Machine-learning estimates, not calculations

We ran ML-predicted r²SCAN+rVV10 on the tetragonal AlInP$_{2}$(112) [zincblende (110)]/orthorhombic MoO$_{3}$(100) interface and found that its interface separation energy is 0.56 J/m^2. We ran ML-predicted r²SCAN+rVV10 on P4/mmm MnPt(101) on Fm-3m Ca(110) and found that its interface separation energy is 2.23 J/m^2. When the cubic Cu$_{3}$TaS$_{4}$(110)/orthorhombic GdScO$_{3}$(100) interface is calculated with ML-predicted r²SCAN+rVV10, the interface separation energy is 1.11 J/m^2. We ran ML-predicted r²SCAN+rVV10 on the hexagonal V$_{2}$GaC(10$\bar{1}$0)/orthorhombic Cr$_{3}$C$_{2}$(101) interface and found that its interface separation energy is 4.49 J/m^2. When the cubic VTc(111)/trigonal Ge$_{2}$As$_{2}$Te$_{5}$(0001) interface is calculated with ML-predicted r²SCAN+rVV10 (remark: this method failed a lab check: work of separation), the interface separation energy is 2.53 J/m^2. When Pmn21 Ag3AsS4(010) on I41/a CaWO4(112) is calculated with ML-predicted r²SCAN+rVV10, the interface separation energy is 0.52 J/m^2. When P-6m2 GaSe(0001) on Fdd2 Ag2O3(010) is calculated with ML-predicted r²SCAN+rVV10, the interface separation energy is 0.59 J/m^2. When Cu(111)/rock salt-structured LiCl(110) is calculated with ML-predicted r²SCAN+rVV10 (remark: this method failed a lab check: a work of adhesion's change between two substrates), the work of interfacial separation per unit area is 0.53 J/m^2. We ran ML-predicted r²SCAN+rVV10 on Cr(110)/rock salt-structured ZrN(001) (remark: this method has passed no lab check, and failed one on pairs that react) and found that its work of interfacial separation per unit area is 2.63 J/m^2. When the tetragonal MoSi$_{2}$(001)/cubic CdTe(111)B interface is calculated with ML-predicted r²SCAN+rVV10 (remark: this method failed a lab check: work of separation), the interface separation energy is 0.77 J/m^2. We ran ML-predicted r²SCAN+rVV10 on the hexagonal BaAl$_{2}$O$_{4}$(0001)/orthorhombic SnS(100) interface and found that its interface separation energy is 0.58 J/m^2. When the orthorhombic CuSe$_{2}$(001)/orthorhombic NiSb$_{2}$(010) interface is calculated with ML-predicted r²SCAN+rVV10, the interface separation energy is 0.95 J/m^2. We ran ML-predicted r²SCAN+rVV10 on the cubic Ir(111)/orthorhombic ZrTe$_{5}$(010) interface and found that its interface separation energy is 1.2 J/m^2. When the cubic Cs$_{2}$TeCl$_{6}$(110)/tetragonal PtS(101) interface is calculated with ML-predicted r²SCAN+rVV10, the interface separation energy is 0.28 J/m^2. When P21/c TaON(100) on P63mc AlN(10-10) is calculated with ML-predicted r²SCAN+rVV10, the interface separation energy is 2.13 J/m^2. We ran ML-predicted r²SCAN+rVV10 on the hexagonal ZrNi$_{3}$(10$\bar{1}$1)/tetragonal CoPt(101) interface and found that its interface separation energy is 4.09 J/m^2. When the cubic Cr(100)/cubic NdTe(100) interface is calculated with ML-predicted r²SCAN+rVV10, the interface separation energy is 1.5 J/m^2. When the cubic NiSi$_{2}$(111)/cubic Ag(100) interface is calculated with ML-predicted r²SCAN+rVV10, the interface separation energy is 2.02 J/m^2. When the cubic Mo(110)/hexagonal Sr(10$\bar{1}$0) interface is calculated with ML-predicted r²SCAN+rVV10, the interface separation energy is 2.15 J/m^2. We ran ML-predicted r²SCAN+rVV10 on the tetragonal AgInSe$_{2}$(101)/cubic ErNiSb(110) interface and found that its interface separation energy is 1.34 J/m^2. We ran ML-predicted r²SCAN+rVV10 on Pm-3m ThTe(110) on Fm-3m NaF(100) (remark: this method failed a lab check: work of separation) and found that its interface separation energy is 0.52 J/m^2. When the orthorhombic SrRuO$_{3}$(100)/cubic ScAl$_{3}$(110) interface is calculated with ML-predicted r²SCAN+rVV10, the interface separation energy is 3.28 J/m^2. We ran ML-predicted r²SCAN+rVV10 on the cubic LaRh$_{2}$(100)/orthorhombic HfSi(110) interface and found that its interface separation energy is 3.67 J/m^2. When P63/m Si3N4(10-10) on I4mm BaSrTi2O6(100) [perovskite (110)] is calculated with ML-predicted r²SCAN+rVV10, the interface separation energy is 1.86 J/m^2.